Surrogate-model predictions

Compound, Theory, Remark, Work of separation [J/m²]
Zr₃Te(100) (I4̄) grown on SrRuO₃(010) (Pnma), ML-r2SCAN+rVV10, -, 4.83
MoO₂(100) (P4₂/mnm) grown on LaRh(111) (Cmcm), ML-r2SCAN+rVV10, -, 1.89
Bi(0001) (R3̄m) grown on Pt(110) (Fm3̄m), ML-r2SCAN+rVV10, -, 2.63
MoGe₂(001) (Pnma) grown on MoSi₂(101) (I4/mmm), ML-r2SCAN+rVV10, -, 3.28
Pbcn V2C(110) on P2/c ScNbO4(010), ML-r2SCAN+rVV10, this method failed a lab check: work of separation, 2.27
Fd-3m ZrW2(111) on C2/c Ta2O5(100), ML-r2SCAN+rVV10, this method failed a lab check: work of separation, 2.64
Pm-3m ThRh3(111) on Pm-3m PrB6(111), ML-r2SCAN+rVV10, -, 3.9
Cmc21 Rb2S3(010) on I41/a SrMoO4(001), ML-r2SCAN+rVV10, -, 0.49
CoGa(110) (Pm3̄m) grown on Ni₃P(110) (I4̄), ML-r2SCAN+rVV10, -, 2.94
SrMg(100) (Pm3̄m) grown on V₃Si(100) (Pm3̄n), ML-r2SCAN+rVV10, -, 2.31
Pmmn RuB2(100) on R-3c Ba3W2O9(01-12), ML-r2SCAN+rVV10, this method failed a lab check: work of separation, 0.91
FeRh(100) (Pm3̄m) grown on WTe₂(001) (Pmn2₁), ML-r2SCAN+rVV10, -, 1.56